Note: every value here is a machine-learned estimate of the named method's result; none was calculated or measured. Some random noise has been added.

We consider a pair made of a H dopant on an O site and a P dopant on an O site in m-hafnium dioxide, for which the ML-DFT-HSE06 complex binding energy (neutral pair from neutral constituents, energy cost of separating the pair) is about 0.0 eV.
For the binding energy (positive if they attract) (between neutral defects) of the ($\mathrm{S_{Se}}$–$\mathrm{Na_{i}}$) defect complex in 2H-tungsten(IV) selenide (P6$_3$/mmc), ML-DFT-HSE06 yields 0.47 eV.
If ML-DFT-HSE06 is used for the Zr–Pt complex (Zr_i–Pt_i) in cubic yttrium oxide, the resulting binding energy of the complex (neutral pair from neutral constituents, isolated defects minus complex) is about 2.6 eV.
Density functional theory with ML-DFT-HSE06 puts the complex binding energy (neutral pair from neutral constituents, isolated defects minus complex) for Sb at the La position neighboring a Zn interstitial in hexagonal La2O3 (P-3m1) at 1.18 eV.
We consider an As atom occupying a Se lattice site paired with a Hf interstitial defect in 2H-tungsten diselenide, for which the ML-DFT-HSE06 binding energy (positive if they attract) (between neutral defects) is about 2.3 eV.
Note that the ML-DFT-HSE06 neutral binding energy (referenced to the two isolated neutral defects, positive if pairing is favoured) for a complex of substitutional P on the W site and an empty W lattice site at nearest-neighbour separation in ML WSe2 is about 0.7 eV.
ML-DFT-HSE06 puts the binding energy for neutral defects (energy cost of separating the pair) for a complex of a substitutional Ge impurity at the Hf site and a substitutional Pt impurity at the Si site in zircon-type hafnium(IV) silicate at 0.7 eV.
Here the pair binding energy (energy released on pairing) for neutral defects for a H–Li defect pair (H$_{O}$–Li$_{La}$) in A-La$_2$O$_3$ is given by ML-DFT-HSE06 as 1.2 eV.
The ML-DFT-HSE06 value of the pairing energy for neutral pair from neutral constituents (energy released on pairing) for a sulfur–zinc defect pair (S_i–Zn_i) in alpha-Al2O3 (R-3c, no. 167) is about 3.75 eV.
System: iron at the boron position next to antimony at the nitrogen position in h-boron nitride; functional: ML-DFT-HSE06; binding energy (positive if they attract) (between neutral defects): about 3.5 eV.
Estimated binding energy of the complex for neutral defects (positive means attraction) for the Re_{B}–F_{i} center in hexagonal BN (ML-DFT-HSE06): 2.5 eV.
In the ML-DFT-HSE06 description of the Zrᵢ–Coᵢ complex in zinc-blende gallium(III) phosphide, the binding energy of the complex (isolated defects minus complex) for neutral defects is 1.39 eV.
Here the binding energy for neutral defects (> 0 is attractive) for a defect pair of a tungsten atom occupying an indium lattice site and a titanium interstitial in ZB indium monophosphide is given by ML-DFT-HSE06 as about 1.14 eV.
